Surrogate-model predictions

At the estimated r2SCAN+rVV10 level, Pm-3m YB6(110) on Im-3m Na(110) shows a work of separation per unit area of 1.6 J m⁻².
At the estimated r2SCAN+rVV10 level, a TiO2 (110) (P42/mnm)/rhombohedral SrUO4 (01-12) junction shows a work of separation per unit area of 1.17 J m⁻².
At the estimated r2SCAN+rVV10 level, P63/mmc Ti(10-11) on R-3c IrF3(01-12) (remark: this method failed a lab check: work of separation) shows a work of separation per unit area of 4.4 J m⁻².
At the estimated r2SCAN+rVV10 level, CuAu (101)/TiO2-terminated SrTiO3 (001) (remark: this method failed a lab check: a work of adhesion's change between two substrates) shows an interface separation energy of 1.09 J m⁻².
At the estimated r2SCAN+rVV10 level, a L12 Ni3Si (100)/trigonal Ti2O (0001) junction shows a work of separation per unit area of 5.93 J m⁻².
According to estimated r2SCAN+rVV10, a hexagonal NbN (10-11)/B1 KF (100) junction (remark: this method failed a lab check: work of separation) has a work of separation per unit area of 0.83 J m⁻².
At the estimated r2SCAN+rVV10 level, Y (0001)/NaCl (110) (remark: this method failed a lab check: a work of adhesion's change between two substrates) shows an interface separation energy of 0.76 J m⁻².
According to estimated r2SCAN+rVV10, a tetragonal CuAl2 (110)/face-centered cubic Rh (111) junction has a work of separation per unit area of 4.77 J m⁻².
According to estimated r2SCAN+rVV10, Cu3Au (111)/PbO (001) (remark: this method failed a lab check: a work of adhesion's change between two substrates) has an interface separation energy of 0.87 J m⁻².
According to estimated r2SCAN+rVV10, a hexagonal NbAu2 (10-10)/body-centered cubic Ta (111) junction has a work of separation per unit area of 5.16 J m⁻².
At the estimated r2SCAN+rVV10 level, a cubic CoAl (110)/cubic ZrOS (110) junction (remark: this method failed a lab check: work of separation) shows a work of separation per unit area of 1.67 J m⁻².
At the estimated r2SCAN+rVV10 level, an orthorhombic Y3Ge5 (001)/trigonal Sc2C (0001) junction shows a work of separation per unit area of 2.8 J m⁻².
At the estimated r2SCAN+rVV10 level, an orthorhombic SrZrO3 (001)/cubic BeS (110) junction shows a work of separation per unit area of 1.78 J m⁻².
According to estimated r2SCAN+rVV10, a body-centered cubic W (100)/tetragonal BAsO4 (100) junction (remark: this method failed a lab check: work of separation) has a work of separation per unit area of 3.24 J m⁻².
According to estimated r2SCAN+rVV10, P63/mmc Cd(0001) on Pnnm NiSb2(101) has a work of separation per unit area of 1.01 J m⁻².
According to estimated r2SCAN+rVV10, a hexagonal MoC (10-10)/face-centered cubic Pd (111) junction has a work of separation per unit area of 4.56 J m⁻².
According to estimated r2SCAN+rVV10, a cubic NiAl (111)/A-Nd2O3 (0001) junction (remark: this method failed a lab check: work of separation) has a work of separation per unit area of 2.27 J m⁻².
At the estimated r2SCAN+rVV10 level, a hexagonal Sc5Si3 (0001)/rhombohedral RbErS2 (0001) junction (remark: this method failed a lab check: work of separation) shows a work of separation per unit area of 1.12 J m⁻².
According to estimated r2SCAN+rVV10, a bct In (001)/tetragonal AgYTe2 (001) junction (remark: this method failed a lab check: work of separation) has a work of separation per unit area of 0.51 J m⁻².
At the estimated r2SCAN+rVV10 level, Fm-3m Au(111) on P63/mmc Ta3AlC2(0001) shows a work of separation per unit area of 3.94 J m⁻².
According to estimated r2SCAN+rVV10, a hexagonal Mg (0001)/B1 NdSb (100) junction has a work of separation per unit area of 0.88 J m⁻².
At the estimated r2SCAN+rVV10 level, a cubic Fe4N (100)/tetragonal Ir3Si (101) junction shows a work of separation per unit area of 5.09 J m⁻².
According to estimated r2SCAN+rVV10, a body-centered cubic Nb (100)/orthorhombic YGe (010) junction has a work of separation per unit area of 2.93 J m⁻².
At the estimated r2SCAN+rVV10 level, an orthorhombic Sb2Se3 (100)/half-Heusler LiAlSi (110) junction shows a work of separation per unit area of 0.81 J m⁻².
At the estimated r2SCAN+rVV10 level, Fd-3m ZrMo2(110) on Im-3 IrSb3(110) (remark: this method failed a lab check: work of separation) shows a work of separation per unit area of 3.33 J m⁻².
At the estimated r2SCAN+rVV10 level, a tetragonal RbAlF4 (100)/orthorhombic Rb2PtS2 (011) junction shows a work of separation per unit area of 0.38 J m⁻².
According to estimated r2SCAN+rVV10, R-3m KLaS2(10-14) on P42/mnm MgF2(100) has a work of separation per unit area of 0.38 J m⁻².
According to estimated r2SCAN+rVV10, an orthorhombic GeAsSe (001)/cubic YN (100) junction has a work of separation per unit area of 0.6 J m⁻².
According to estimated r2SCAN+rVV10, a tetragonal Ta2Si (211)/tetragonal Fe2B (211) junction has a work of separation per unit area of 4.51 J m⁻².
According to estimated r2SCAN+rVV10, Os (0001)/YAlO3 (001) (remark: this method failed a lab check: a work of adhesion's change between two substrates) has an interface separation energy of 1.69 J m⁻².
At the estimated r2SCAN+rVV10 level, a hexagonal Zr (0001)/hexagonal TiB2 (10-11) junction shows a work of separation per unit area of 4.48 J m⁻².
According to estimated r2SCAN+rVV10, a B35 CoSn (20-21)/trigonal SrMg2Sb2 (0001) junction (remark: this method failed a lab check: work of separation) has a work of separation per unit area of 1.13 J m⁻².